ML estimates for real and hypothetical materials (not first-principles results):

At the ML-r2SCAN+rVV10 with HSE06 band edges level, H on S's site in InS in R3m (in the growth that favours it most) (remark: further charges may be stable) shows a formation energy with Fermi level in mid gap of 1.5 eV.
According to ML-r²SCAN, a neutral vacant tungsten site (Va_W) in orthorhombic CsPaWO6 in Imma, no. 74 (in the tungsten-rich limit) has a formation energy of 14.7 eV.
At the ML-HSE06 + spin-orbit coupling level, Be2Zn3Cu10Ge5Se20 in Amm2 shows an electron effective mass of 0.15 m_e.
According to ML-r2SCAN+rVV10, Fr3NaPt2BiSb3 in Pm has a bulk modulus of 20 GPa.
According to ML-r2SCAN+rVV10, GaBi3S6 in C2 (remark: without LO-TO splitting) has a highest zone-center phonon of 350 cm-1.
According to ML-r²SCAN, Ni4Cu3Al in I4/mmm has a formation energy of -0.2 eV/atom.
According to ML-r2SCAN with hybrid band edges, Ge0.6Hf0.4O1.22N0.52/germanium (remark: a learned potential made the glass; this method failed a lab check) has an electron barrier of 1.7 eV.
According to ML-r²SCAN, Nb3Lu on top of zirconia, interfacial oxygen 4.5 nm⁻² (remark: a learned potential made the glass) has a unrelaxed work of separation of 4.0 J/m².
According to ML-r²SCAN, a dilute Zn solute in face-centered cubic Al has a heat of solution from its element of 0.2 eV.
At the ML-r²SCAN level, tetragonal Ni4BiAs7Au8 in P4/mmm, no. 123 shows a resistivity at 300 K of 34 μΩ cm.
According to ML-r2SCAN+rVV10 with HSE06 band edges, RuGa2(010) (Fddd) grown on lead zirconate (001) (Pbam) has a valence offset (film less substrate) of 2.7 eV.
According to ML-HSE, trigonal RbYW3O8 in P3m1, no. 156 has an electronic permittivity of 4.7.